Q: What does ML-r²SCAN+rVV10 give for Sc2InBi2 [P4/mbm]?
A: The DOS(E_F) is 0.50 per eV per atom.

Task: estimate the ML-r2SCAN result for Y7Cu3 [P63mc].
Answer: DOS(E_F) 0.9 per eV per atom

Q: What does ML-r2SCAN give for Ca18NbV2Ga3 [I4/mmm]?
A: The DOS(E_F) is 0.65 per eV per atom.

Q: What does ML-r²SCAN+rVV10 give for monoclinic Bi₅InPuBa₅ [No. 8]?
A: The DOS(E_F) is 0.27 per eV per atom.

Task: estimate the ML-r2SCAN result for tetragonal Ga₂Pd₂Y [No. 139].
Answer: DOS(E_F) 0.58 per eV per atom

Task: estimate the ML-r2SCAN result for Mg5PtIn [P4/mmm].
Answer: DOS(E_F) 0.32 per eV per atom

Task: estimate the ML-r2SCAN result for Zr3Ta2CoNi16 [C2/m].
Answer: DOS(E_F) 0.48 per eV per atom

Q: What does ML-r2SCAN give for monoclinic AuRh₆Ti₂ [No. 12]?
A: The DOS(E_F) is 0.8 per eV per atom.

Q: What does ML-r2SCAN give for ScNi4Al [Cmmm]?
A: The DOS(E_F) is 0.53 per eV per atom.

Task: estimate the ML-r2SCAN result for Sr3Hf3Ti6Sb5 [P63/mmc].
Answer: DOS(E_F) 0.48 per eV per atom

Q: What does ML-r2SCAN give for orthorhombic Au₁₀IrCuGa₂ [No. 28]?
A: The DOS(E_F) is 0.32 per eV per atom.

Task: estimate the ML-r2SCAN result for tetragonal IrPd₃Ba₂Ge₄ [No. 115].
Answer: DOS(E_F) 0.53 per eV per atom